Estimates, from a fitted model

Columns: ML-estimated atomic volume [Å³]; ML-estimated ΔH_f [eV/atom]; ML-estimated coefficient of thermal conductivity [W/(m K)]; ML-estimated indentation hardness [GPa]
RbPd2Au3: 20 -0.21 42 2.58
Be2BN2F [Pnma]: 9.3 -1.9 17 13.3
Y2FeCoMo3O12: 12.6 -2.4 2.8 7.0
SrTeMo2O9: 14.0 -2.1 1.3 4.17
Re3Sc3La2O10: 12.8 -2.9 2.8 9.9
RuLiAs2: 16.1 -0.50 5.4 5.01
BaTmCd: 36 -0.24 9 1.15
Al3LiRb2F12: 12.9 -3.7 2.4 2.95
Y2Rh14O: 15.1 -0.36 31 3.29
Re2Rb2S5 [R-3c]: 26 -0.9 1.3 1.79
Ag2SeS2O: 21 -0.30 0.48 1.35
BiYNiBaCl6: 27 -1.9 0.60 1.81
H4Ir2SN10O7: 12.5 -0.23 2.3 2.53
NiWSi12O14: 14.1 -2.2 6.1 12.1
Sc8S: 23 -0.55 6.6 2.09
Mg4Ni3S7: 16.6 -1.1 2.8 2.96
Nd2SiSeO4: 15.3 -3.3 2.3 6.7
Co4Al3HoO12: 8.9 -2.4 5.8 18.8
LaZnSb0.2B4.8O10: 9.7 -2.8 4.0 11.6
MnFS: 15.9 -1.8 2.6 3.52
K0.58Bi1.42O3: 16.9 -1.3 1.4 3.24
Sc2Na3Cl9: 25 -2.3 1.4 0.97
V2NaKH2O7: 13.2 -2.1 1.5 2.80
CoBSb2HPbO9: 11.6 -1.7 1.8 5.3